Estimates, from a fitted model

Columns: ML-estimated static dielectric constant ε(0); ML-estimated highest zone-centre phonon frequency [cm⁻¹]; ML-estimated coefficient of thermal expansion [10⁻⁶/K]; ML-estimated bulk modulus B [GPa]; ML-estimated band gap energy [eV]
NaHoI<sub>4</sub>O<sub>12</sub>, 10.6, 816, 25, 36.8, 4.32
CeCl3O9, 6.5, 1137, 31, 22.7, 4.70
Al<sub>0.83</sub>B<sub>0.17</sub>N, 9.6, 990, 4.8, 213, 5.86
RbBr<sub>2</sub>, 6.7, 203, 44, 10.8, 2.64
Ba<sub>2</sub>YbTa<sub>0.75</sub>Nb<sub>0.25</sub>Er<sub>0.018</sub>O<sub>6.036</sub>, 31.8, 769, 9, 138, 4.01
Ba<sub>2</sub>InNbMo<sub>0.002</sub>S<sub>0.018</sub>O<sub>6.06</sub>, 30.0, 807, 8, 150, 3.60
YbAs<sub>2</sub>H<sub>4</sub>NO<sub>7</sub>, 7.8, 2303, 13, 43.9, 3.52
La<sub>2</sub>BeO<sub>4</sub>, 28.2, 811, 11, 133, 5.47
KSnI<sub>3</sub> (potassium tin triiodide), 18.5, 126, 32, 14.5, 1.87
YB<sub>2</sub>BrO<sub>4</sub>, 7.7, 1477, 11, 76, 5.70